Surrogate-model predictions

According to ML-estimated r²SCAN, diffusion of carbon-site bismuth via carbon vacancies in cubic silicon carbide (SiC) [F-43m, No. 216] (3C, 2- charge state) has a migration barrier of 5.14 eV.